Surrogate-model predictions

Within ML-HSE06, a nickel atom at an interstitial site beside silicon in place of one indium atom in bixbyite In2O3 (Ia-3) is found to have a fixed-charge binding energy for Si_In(+1) + Ni_i(0) → Si_In–Ni_i(+1) of 0.65 eV.